{"formula": "Au2Rh6Bi2Ca", "sg": "No. 25", "xc": "ML-r²SCAN", "Young's modulus E [GPa]": 125}
{"formula": "BaTa7O9", "sg": "P4/mmm", "xc": "ML-r²SCAN", "Young's modulus E [GPa]": 366}